Task: estimate the ML-PBEsol + spin-orbit coupling result for Mn3N4Ta (space group Pm-3m, no. 221).
Answer: electrical resistivity at 300 K 40.8 micro-ohm cm

Task: estimate the ML model of a dielectric-dependent hybrid + spin-orbit coupling result for the K0.5Na0.5TaO3/KTa0.25Nb0.75O3 interface on SrSnO3(001) (remark: this method failed a lab check).
Answer: hole barrier from K0.5Na0.5TaO3 into KTa0.25Nb0.75O3 -0.15 eV

Q: What does ML-DFT-r2SCAN give for As7In15Sb8V6 (space group C2/m, no. 12) (remark: without LO-TO splitting)?
A: The ω_max(Γ) is 281 cm^-1.

Task: estimate the ML-DFT-HSE06 result for the (11-20) surface of CsCaBr3 (space group P63/mmc) (from the bulk band edges).
Answer: IP 7.38 eV

Task: estimate the ML-DFT-r2SCAN result for CCoPtSc2 (space group P4/mmm, no. 123).
Answer: shear modulus G 73 GPa

Q: What does ML-DFT-r2SCAN give for NbTc deposited on hafnium silicate (remark: a learned potential made the glass; this method failed a lab check)?
A: The gate electrode EWF is 4.14 eV.

Q: What does ML-r2SCAN+rVV10 give for a tetragonal tin monoxide (001)/orthorhombic lead zirconate (001) stack (remark: this method failed a lab check)?
A: The interface separation energy is 0.48 J/m².

Q: What does ML-r2SCAN+rVV10 give for a hexagonal holmium(10-10)/orthorhombic Ge2ON2(100) stack (remark: this method failed a lab check)?
A: The interface separation energy is 5.49 J/m².

Q: What does ML-DFT-r2SCAN give for CO15Pb5Ti4 (space group Cmm2, no. 35)?
A: The static dielectric constant is 52.0.

Q: What does ML-DFT-r2SCAN give for AgPt3Ti2 (space group Cmmm, no. 65)?
A: The estimated band gap is 0.00 eV.

Q: What does ML-r2SCAN, quasi-harmonic to first order give for VCrC2 (space group I41/amd)?
A: The α_V/3 at 300 K (r2SCAN) is 6.6 ppm/°C.

Q: What does ML-r2SCAN+rVV10 give for I4/mmm In(110) on Fm-3m Cu(111), fit 3 (remark: this method failed a lab check)?
A: The interface separation energy is 2.08 J/m².

Q: What does ML-DFT-r2SCAN give for amorphous Si76Ti24 oxide (remark: a learned potential made the glass)?
A: The total dielectric constant (electronic + ionic) is 5.43.

Task: estimate the ML-DFT-r2SCAN result for Y solute in Ru at 600 K.
Answer: free energy of solute segregation to grain boundaries -1.12 eV

Task: estimate the ML-DFT-r2SCAN result for largely disordered zinc deposited on alumina, interfacial oxygen 2 nm⁻² (remark: a learned potential made the glass; this method failed a lab check).
Answer: gate electrode EWF 4.49 eV

Task: estimate the ML-r2SCAN+rVV10 result for titanium(0001) deposited on copper aluminum oxide (01−12) (remark: this method failed a lab check).
Answer: work of interfacial separation per unit area 2.98 J/m²

Task: estimate the ML-DFT-HSE06 result for a tin atom occupying an indium lattice site in ClF10InKTa (space group P-1, no. 2) (remark: further charges may be stable).
Answer: (+1/0) level relative to the valence band maximum 3.78 eV

Q: What does an ML model of the study of a defect (r2SCAN, against HSE06's band edges) give for Br on O's site in SrAl2O4 (space group Ama2) (remark: further charges may be stable)?
A: The defect formation enthalpy at mid-gap E_F under the growth conditions most favourable to the defect is 1.31 eV.

Q: What does ML-DFT-r2SCAN give for amorphous Ta61P24B7Sc8 (remark: a learned potential made the glass)?
A: The energy of formation is -0.45 eV/atom.

Task: estimate the ML-DFT-r2SCAN result for the (001) surface of Mg2Ta2O7 (space group Fmm2).
Answer: specific surface energy 1.13 J/m²

Q: What does ML-r2SCAN with HSE06 band edges give for a chromium atom occupying a zinc lattice site in S3SeZn4 (space group R3m, no. 160) (remark: further charges may be stable)?
A: The (+1/0) level relative to the valence band maximum is 0.66 eV.

Task: estimate the ML-r2SCAN+U result for AlF5Mn (space group C2/c, no. 15) (remark: without LO-TO splitting).
Answer: ω_max(Γ) 688 cm^-1

Task: estimate the ML-DFT-r2SCAN result for CuAl on InAlAs2(001).
Answer: energy per unit interface area 0.99 J/m²

Q: What does ML-DFT-r2SCAN give for melt-quenched amorphous SiO2-MgO-TiO2 (molar ratio 72:21:7) (remark: a learned potential made the glass)?
A: The estimated energy gap including band tails is 3.23 eV.

Task: estimate the ML-DFT-r2SCAN result for amorphous W72Ti23N5 (remark: a learned potential made the glass; the modulus is about 15% above a fully relaxed glass's).
Answer: modulus of elasticity in tension 193 GPa

Task: estimate the ML-r2SCAN+rVV10 result for iron(110) deposited on ruthenium dioxide (110) (remark: this method failed a lab check).
Answer: work of interfacial separation per unit area 3.33 J/m²

Q: What does ML-DFT-r2SCAN give for a-SiO2/a-HfO2 (oxide layer: 75% Cs + 25% Tc) (remark: a learned potential made the glass; this method failed a lab check; the HfO2 is largely crystalline)?
A: The threshold voltage shift is -1.576 V.

Q: What does ML-r2SCAN+rVV10 give for InSc3Te6 (space group Cmc21, no. 36)?
A: The isotopically pure average lattice thermal conductivity at 300 K (r2SCAN, BTE) is 1.12 W/mK.

Q: What does an ML model of the study of a defect (r2SCAN+rVV10, against HSE06's band edges) give for a chromium atom occupying a bismuth lattice site in BiS2 (space group C2/m, no. 12) (remark: further charges may be stable)?
A: The defect formation enthalpy at mid-gap E_F under the growth conditions most favourable to the defect is 1.60 eV.

Task: estimate the ML-r2SCAN+rVV10 result for Ta3Cl8 in bilayer form (remark: this method failed a lab check).
Answer: separation work 0.234 J/m²

Q: What does ML-HSE06 + spin-orbit coupling give for the Al0.0625Ga0.9375As0.125Sb0.875/InAlAs (In fraction 0.875) interface on GaSb(001) (remark: this method failed a lab check)?
A: The hole barrier from Al0.0625Ga0.9375As0.125Sb0.875 into In0.875Al0.125As is 0.55 eV.

Q: What does ML-DFT-r2SCAN give for the Sb_Nb–Nb_Sb double antisite in NbSb (space group I41md, no. 109) (charge: 0)?
A: The antisite pair formation energy (nearby sites) is 5.04 eV.